- amorphous Ga$_2$O$_3$-doped HfO$_2$ (18.3 mol% Ga$_2$O$_3$): ML-r2SCAN+rVV10 (remark: a learned potential made the glass) ρ 8.33 g/cm3
- amorphous Ge20Te80: ML-r2SCAN+rVV10 (remark: a learned potential made the glass) ρ 5.45 g/cm3
- a-Se$_{81}$Nb$_{14}$Si$_5$: ML-r2SCAN+rVV10 (remark: a learned potential made the glass) ρ 4.26 g/cm3
- amorphous Sr58Ba42 oxide: ML-r2SCAN+rVV10 (remark: a learned potential made the glass) ρ 4.91 g/cm3